Output of a DFT surrogate for possibly hypothetical materials

* monolayer ZrS3 on Rh(110): ML-r²SCAN+rVV10 unrelaxed work of adhesion 3.53 J/m^2
* GaP(100) with a V5Si3 overlayer: ML-r²SCAN areal energy density of the interface 1.22 J/m^2
* SrZr4TeN2O9 (space group #60): ML-r²SCAN formation energy from the elements -2.76 eV atom⁻¹
* In(101)/1L-SnO contact: ML-r²SCAN+rVV10 unrelaxed work of adhesion 0.37 J/m^2
* amorphous SiO2/HfO2 with a mixed-oxide dipole layer (75% Gd, 25% Ce): ML-r²SCAN (remark: a learned potential made the glass; this method failed a lab check; the HfO2 is largely crystalline) Vth change -0.478 V
* Nd4Dy2Se2O7 (space group #2): ML-r²SCAN modulus of rigidity 47.2 GPa
* SrHf0.5Sn0.5O3/AgTaO3 on BaZrO3(001): an ML model of a dielectric-dependent hybrid + SOC (remark: this method failed a lab check) valence band offset ΔEv (positive if lower in AgTaO3) -1.07 eV
* ZnSe(001) with a Nb3Ga2 overlayer: ML-r²SCAN with HSE06 band edges (remark: this method failed a lab check) electron Schottky barrier 1.16 eV